Estimates, from a fitted model

# ML-estimated band gap energy [electronvolts]; ML-estimated volume per atom [Å³ per atom]; ML-estimated relative permittivity; ML-estimated hardness H [HV]
Ba₂TaTbO₆ = 4.4, 15.25, 35.8, 775
MnIrO₃ = 0.80, 10.72, 14.8, 1000
Cd₃Se₂MoO₁₀ = 4.0, 14.45, 11.4, 300
RuSi₀.₉₂Ge₀.₀₈ = 0.33, 12.97, 47.6, 1300
Ba₀.₀₅Sr₁.₉₅ScSbO₆ = 3.8, 13.07, 19.0, 900
Co₂P₃O₆ = 3.4, 12.14, 7.4, 635
K₄SiAg₂Ge₄O₁₃ = 3.6, 15.96, 7.3, 370
BaLi₂SnS₃.₉₇O₀.₀₃ = 3.1, 23.4, 9.9, 240
Al₀.₁Cd₀.₉Sb₀.₀₆S₀.₉₄ = 2.2, 24.7, 9.6, 180
GaAs₀.₇₇Bi₀.₂₃ = 0.48, 24.4, 16.1, 470
Tl₀.₈₉In₀.₈Sn₀.₁₁Se₂ = 1.7, 28.4, 25.9, 100
GaSe₀.₇S₀.₃ = 2.2, 23.4, 9.5, 190
NaNbMoO₆ = 3.3, 12.93, 18.2, 440
Al₀.₂₂Ga₀.₇₈N (No. 186) = 3.9, 11.24, 9.6, 1600
Sr(SbS₃)₂ = 1.8, 24.9, 16.0, 160
Na0.8K0.2CeS3 = 2.1, 24.7, 12.1, 230